trigonal La2O2S (0001)/YAgSe2 (001) [Pnma], coincidence cell 3 was studied in ML-r2SCAN+rVV10 with HSE06 band edges, where its ΔE_v (film relative to the substrate) equals -0.8 eV.

Fm-3m SrO(100) on P63/m Si3N4(10-10), fit 2 was studied in ML-r2SCAN+rVV10 with HSE06 band edges, where its ΔE_v (film relative to the substrate) equals -1.1 eV.

trigonal BaMg2Sb2 (0001)/tetragonal Cu2CdSnS4 (001) was studied in ML-r2SCAN+rVV10 with HSE06 band edges, where its ΔE_v (film relative to the substrate) equals 0.9 eV.

Within ML-r2SCAN+rVV10 with HSE06 band edges, rhombohedral RbPrSe2 (10-11)/tetragonal AgAlSe2 (101) (remark: 4f levels left out) is found to have a ΔE_v (film relative to the substrate) of 0.1 eV.

Within ML-r2SCAN+rVV10 with HSE06 band edges, cubic C (111)/trigonal BaSb2O6 (11-20) is found to have a ΔE_v (film relative to the substrate) of 2.1 eV.

Within ML-r2SCAN+rVV10 with HSE06 band edges, P42/mnm GeO2(110) on I-43m Li3NbO4(110) is found to have a ΔE_v (film relative to the substrate) of -0.6 eV.

monoclinic LuNbO4 (010)/trigonal BiPO4 (0001) was studied in ML-r2SCAN+rVV10 with HSE06 band edges, where its ΔE_v (film relative to the substrate) equals -0.4 eV.

I-42m Cu2CdSnS4(001) on Fm-3m Cs2PtCl6(100) was studied in ML-r2SCAN+rVV10 with HSE06 band edges, where its ΔE_v (film relative to the substrate) equals 1.7 eV.

Within ML-r2SCAN+rVV10 with HSE06 band edges, rhombohedral NaYS2 (10-14)/cubic Si (110) is found to have a ΔE_v (film relative to the substrate) of -2.1 eV.

Within ML-r2SCAN+rVV10 with HSE06 band edges, cubic Rb2Te (110)/tetragonal CuGaTe2 (110) is found to have a ΔE_v (film relative to the substrate) of -1.1 eV.

Within ML-r2SCAN+rVV10 with HSE06 band edges, cubic MgAl2O4 (111)/4H SiC (11-20) is found to have a ΔE_v (film relative to the substrate) of -2.6 eV.

Within ML-r2SCAN+rVV10 with HSE06 band edges, Fm-3m LiCl(100) on P63mc GaN(11-20) is found to have a ΔE_v (film relative to the substrate) of -2.2 eV.